Q: What does ML-r²SCAN+rVV10 give for 1L-BiOI supported on NbS$_{2}$?
A: The unrelaxed work of adhesion is 0.3 J m⁻².

Q: What does ML-r²SCAN+rVV10 give for 1L-ZrNCl supported on Rh(100)?
A: The unrelaxed work of adhesion is 0.5 J m⁻².

Q: What does ML-r²SCAN+rVV10 give for 1L-PdS$_{2}$ supported on WSi$_{2}$(110)?
A: The unrelaxed work of adhesion is 1.9 J m⁻².

Q: What does ML-r²SCAN+rVV10 give for 1L-BiOBr supported on Tl(10-10)?
A: The unrelaxed work of adhesion is 0.3 J m⁻².

Q: What does ML-r²SCAN+rVV10 give for 1L-h-BN supported on CoSi$_{2}$(111)?
A: The unrelaxed work of adhesion is 0.3 J m⁻².

Task: estimate the ML-r²SCAN+rVV10 result for 1L-GeSe supported on ZrSiS.
Answer: unrelaxed work of adhesion 0.4 J m⁻²

Q: What does ML-r²SCAN+rVV10 give for monolayer SnSe2 on Zn(0001)?
A: The unrelaxed work of adhesion is 0.7 J m⁻².

Q: What does ML-r²SCAN+rVV10 give for 1L-PtTe$_{2}$ supported on Mo(110)?
A: The unrelaxed work of adhesion is 2.0 J m⁻².

Q: What does ML-r²SCAN+rVV10 give for 1L-InSe supported on NiTe$_{2}$?
A: The unrelaxed work of adhesion is 0.3 J m⁻².

Task: estimate the ML-r²SCAN+rVV10 result for 1L-α-In$_{2}$Se$_{3}$ (tetrahedral In down) supported on Ru(11-20).
Answer: unrelaxed work of adhesion 4.9 J m⁻²

Task: estimate the ML-r²SCAN+rVV10 result for 1L-TiS$_{3}$ supported on TaC(100).
Answer: unrelaxed work of adhesion 1.0 J m⁻²

Task: estimate the ML-r²SCAN+rVV10 result for 1L-BiOI supported on Ti$_{2}$CCl$_{2}$.
Answer: unrelaxed work of adhesion 0.2 J m⁻²

Task: estimate the ML-r²SCAN+rVV10 result for monolayer antimonene on Au(100).
Answer: unrelaxed work of adhesion 1.1 J m⁻²

Task: estimate the ML-r²SCAN+rVV10 result for monolayer Sb2Te3 on Mo(110).
Answer: unrelaxed work of adhesion 2.9 J m⁻²

Q: What does ML-r²SCAN+rVV10 give for 1L-GaTe supported on TaN(100)?
A: The unrelaxed work of adhesion is 1.3 J m⁻².

Q: What does ML-r²SCAN+rVV10 give for 1L-h-BN supported on NbC(100)?
A: The unrelaxed work of adhesion is 0.4 J m⁻².

Task: estimate the ML-r²SCAN+rVV10 result for 1L-HfSe$_{2}$ supported on Ti(10-11).
Answer: unrelaxed work of adhesion 2.4 J m⁻²

Q: What does ML-r²SCAN+rVV10 give for 1L-MoSi$_{2}$N$_{4}$ supported on TiC(100)?
A: The unrelaxed work of adhesion is 0.4 J m⁻².

Q: What does ML-r²SCAN+rVV10 give for 1L-HfSe$_{2}$ supported on Mo(111)?
A: The unrelaxed work of adhesion is 1.7 J m⁻².

Task: estimate the ML-r²SCAN+rVV10 result for 1L-WS$_{2}$ supported on CoSi$_{2}$(111).
Answer: unrelaxed work of adhesion 0.4 J m⁻²

Q: What does ML-r²SCAN+rVV10 give for 1L-ZrS$_{3}$ supported on Cu(111)?
A: The unrelaxed work of adhesion is 1.5 J m⁻².

Q: What does ML-r²SCAN+rVV10 give for 1L-PbI$_{2}$ supported on Au(110)?
A: The unrelaxed work of adhesion is 0.5 J m⁻².

Q: What does ML-r²SCAN+rVV10 give for 1L-Bi$_{2}$Se$_{3}$ supported on Ga(010)?
A: The unrelaxed work of adhesion is 1.0 J m⁻².

Task: estimate the ML-r²SCAN+rVV10 result for 1L-HfSe$_{2}$ supported on Ti(11-20).
Answer: unrelaxed work of adhesion 2.8 J m⁻²